Surrogate-model predictions for real and hypothetical materials (not simulated directly)

1. AsCrSc4Se4 (#221): ML-HSE06 predicted band gap 0.00 eV
2. ML MoSi2N4 in contact with Sn(101): ML-r²SCAN+rVV10 energy per unit area to separate the interface into unrelaxed slabs 0.29 J m-2
3. BS4Sb (#23), (001) slab: ML-r²SCAN+rVV10 ionisation energy 6.13 eV
4. Sb(0001) on Ga-ended Ti2GaC(0001) (211 MAX structure): ML-r²SCAN+rVV10 (remark: this method failed a lab check) interface separation energy 0.82 J m-2
5. CsF26FrSb8 (#3): ML-HSE06 predicted band gap 5.86 eV
6. F2Hf3 (#43): ML-HSE06 predicted band gap 0.00 eV
7. β-gallia-type Ga2O3(100) with an AgMg(110) overlayer: ML-r²SCAN+rVV10 with HSE06 band edges electron Schottky barrier 0.12 eV
8. Bi4F13K (#82), (102) slab: ML-r2SCAN E_surf 0.43 J m-2
9. Ba5N6Si2 (#19), Ba-site K: ML-r²SCAN with HSE06 band edges (remark: further charges may be stable) (0/-1) level relative to the valence band maximum 0.57 eV
10. amorphous Si74C26 at 2.376 g/cm³: ML-r²SCAN+rVV10 (remark: a learned potential made the glass) energy of formation 0.29 eV atom⁻¹
11. B2O5Sr2 (#2): ML-r2SCAN predicted band gap 4.86 eV
12. amorphous Hf20As6Te74: ML-r²SCAN+rVV10 (remark: a learned potential made the glass) ρ 6.49 g cm⁻³
13. In0.8125Ga0.1875As/InAs0.9375Sb0.0625 on InAs(110): ML-HSE06 + spin-orbit coupling (remark: this method failed a lab check) VBO (first layer relative to the second layer) -0.05 eV
14. (Be,B)Ox-inserted amorphous SiO2/HfO2 (inserted cations: 75% Be, 25% B): ML-r2SCAN (remark: a learned potential made the glass; this method failed a lab check; the HfO2 is largely crystalline) threshold voltage shift 0.077 V
15. Dy3PoW5Br3O20 (Cmcm): ML-r2SCAN static εr 14.0
16. amorphous 37.9Ta2O5·62.1MgO: ML-r²SCAN with HSE06's shift (remark: a learned potential made the glass; this method failed a lab check) predicted Eg (Tauc) 4.93 eV